corundum-type Mg4Nb2O9 by ML-r²SCAN -> shear modulus G 82 GPa
Cd8Zn3PdTe12 (P1) by ML-HSE06 -> estimated VBM–CBM gap 0.68 eV
Sc2Ir4InGe (Amm2) by ML-r²SCAN -> bare plasma frequency ω_pl 3.63 eV
La3ScGd4 (Pmm2) by ML-r²SCAN -> shear modulus G 19.5 GPa
NaNiZn12Co3W6O36 (P1) by ML-r²SCAN+U -> shear modulus G 62 GPa
Ga3Ag2Se4S (Pna21) by ML-r²SCAN+rVV10 (remark: without LO-TO splitting) -> highest optical phonon frequency at Γ 331 cm⁻¹
ordered CsI0.625Br0.375 (Cmce) by ML-HSE06 -> estimated VBM–CBM gap 4.93 eV
tetragonal Nb5Se4(100) contact to α-SnWO4(010) by ML-r²SCAN+rVV10 with HSE06 band edges (remark: this method failed a lab check) -> n-SBH 0.14 eV
NbAl4Mn (Pmma) by ML-HSE06 -> estimated VBM–CBM gap 0.00 eV
SrH2 (Pnma), aluminum-for-strontium substitution, at the chemical potential limit most favorable to the defect by ML-r²SCAN with HSE06 band edges (remark: further charges may be stable) -> formation energy with the Fermi level at midgap 2.02 eV
CdRe2O8(0001) surface (P-3m1) by ML-r²SCAN -> VBM depth below vacuum 9.15 eV
KNaGa2Se2S2 (P321) by ML-r²SCAN, without spin-orbit coupling, over all directions -> electron effective mass 0.277 m_e
amorphous 36.9In2O3-46.2SnO2-8.5Ga2O3-8.5La2O3 (mol%) by ML-r²SCAN+rVV10 (remark: a learned potential made the glass) -> energy of formation -2.01 eV atom⁻¹
CaAl2/SiGe(110) stack by ML-r²SCAN with HSE06 band edges (remark: this method failed a lab check) -> n-SBH 0.65 eV
a-SiO2/a-HfO2 interface with Lu–Tl oxide interlayer (cation ratio 50:50) by ML-r²SCAN (remark: a learned potential made the glass; this method failed a lab check; the HfO2 is largely crystalline) -> V_t shift -0.742 V
Ba4Zr2TiZn2O12(0001) surface (R-3m) by ML-r²SCAN+rVV10 -> VBM depth below vacuum 4.52 eV
Zn4P6N12S (I-43m), Al on Zn's site by ML-r²SCAN with HSE06 band edges (remark: further charges may be stable) -> trap level E_t − E_v (-/0) 5.16 eV
half-Heusler TbPtSb, tellurium-for-antimony substitution, at the chemical potential limit most favorable to the defect by ML-r²SCAN with HSE06 band edges (remark: further charges may be stable) -> formation energy with the Fermi level at midgap 0.71 eV
Cs2Ca12Bi4SeS18 (P-1) by ML-r²SCAN+rVV10, quasi-harmonic to first order -> r²SCAN orientation-averaged coefficient of linear thermal expansion at 300 K 13.8 ppm/K
KLiZnGeP4 (I-4) by ML-r²SCAN -> isotope-pure κ_ph at T = 300 K, averaged over directions (BTE, r2SCAN) 2.80 W/(m·K)
amorphous Al0.37Si0.32Y0.31O1.423N0.158 by ML-r²SCAN (remark: a learned potential made the glass) -> ΔE_f -3.07 eV atom⁻¹
Rb2Ag2NpSe4 (C2/m) by ML-r²SCAN+rVV10 -> estimated VBM–CBM gap 0.69 eV
C8H9NO5S (P-1) by ML-r²SCAN+rVV10 -> estimated VBM–CBM gap 3.11 eV
Pr4ZrN5 (I4/m) by ML-r²SCAN -> bulk elastic modulus 158 GPa